{"compound": "crystalline Al3Nb on amorphous HfSiO4", "method": "ML-r²SCAN", "remark": "a learned potential made the glass; this method failed a lab check", "effective work function [eV]": 3.99}
{"compound": "largely disordered RuCu deposited on Al2O3", "method": "ML-r²SCAN", "remark": "a learned potential made the glass; this method failed a lab check", "effective work function [eV]": 4.58}
{"compound": "NbPt deposited on ZrO2, with 7 interfacial O atoms per nm²", "method": "ML-r²SCAN", "remark": "a learned potential made the glass; this method failed a lab check", "effective work function [eV]": 4.48}
{"compound": "crystalline CoLaN2 deposited on Al2O3, with 2 interfacial O atoms per nm²", "method": "ML-r²SCAN", "remark": "a learned potential made the glass; this method failed a lab check", "effective work function [eV]": 3.95}